Formula  Symmetry  System  Theory  Remark  Result
UTlK2Se4  P2/m, #10  Se vacancy, at the defect's most favorable μ limit  ML-r²SCAN with HSE06 band edges  further charges may be stable  defect formation energy E^f for a mid-gap Fermi level 0.9 eV
Sn2IrZr6  P-62m, #189  -  ML-r2SCAN  -  shear modulus μ 57 GPa